# Values estimated by a neural network for known or invented materials

ML-r²SCAN predicts that Ga$_{8}$Ag$_{3}$Mg$_{3}$ in Immm has a width of the hyperbolic region of 0.000 eV.
ML-r2SCAN+rVV10 gives MnPaMgNa$_{3}$Te$_{6}$ in C2/m an estimated electronic band gap E$_{g}$ with SOC included of 0.73 eV.
ML-r2SCAN+rVV10 gives I4/mcm KN3(112) on F-43m AlP(100) a shortest distance across the interface of 1.97 Å.
ML-r2SCAN+rVV10 predicts that NaCs$_{2}$F$_{3}$ in Immm has an energy separation between the two highest valence bands of 0.010 eV.
ML-r²SCAN gives LaZrCo2Ni2B3 in P-4 a Young's modulus E of 222 GPa.
ML-r2SCAN+rVV10 gives Pm-3m Ba3SnO(100) on Pnma MoO3(100) a shortest distance across the interface of 2.49 Å.
ML-r2SCAN+U+rVV10 predicts that PuCdKCl$_{6}$ in P$\bar{3}$1c has a valence band DOS mass of 22.9 m₀.
ML-r²SCAN predicts that Ca3Re8B5 in I41/a has a ρ$_{0λ}$ product of 22.4 ×10⁻¹⁶ Ω m².
ML-HSE06 with spin–orbit coupling predicts that the junction between Ga$_{0.8125}$In$_{0.1875}$N and Ga$_{0.875}$In$_{0.125}$N, strained to Cd$_{0.25}$Zn$_{0.75}$O (10$\bar{1}$0) has an estimated bandgap of the first layer of 2.30 eV.
ML-r2SCAN+rVV10 shifted to the HSE06 gap predicts that rubidium monophosphide in P2$_{1}$2$_{1}$2$_{1}$ has a long-wavelength refractive-index anisotropy of 0.38.
ML-r²SCAN gives SrCa2YPt in P42/mnm a reflectivity for light of wavelength 450 nm of 51.4 %.
ML-r²SCAN predicts that V$_{2}$RhTe$_{6}$ in P$\bar{1}$ has a solar absorptance at zero transmittance of 54.5 %.
ML-HSE06 with spin–orbit coupling predicts that the junction between In$_{0.125}$Al$_{0.875}$As$_{0.5625}$Sb$_{0.4375}$ and AlAs, strained to In$_{0.4375}$Al$_{0.5625}$As (001) has an estimated bandgap of the second layer of 1.69 eV.
ML-r²SCAN predicts that zircon-type thulium(III) phosphate has an ionic dielectric constant ε$_{ion}$ of 5.3.
ML-r²SCAN predicts that Ga$_{3}$CsFr$_{2}$F$_{12}$ in R$\bar{3}$m has a hole effective mass in the ab plane of 16.0 m₀.
ML-r²SCAN gives Zn$_{5}$BiLa in P4/mmm a transverse speed of sound of 1.87 km/s.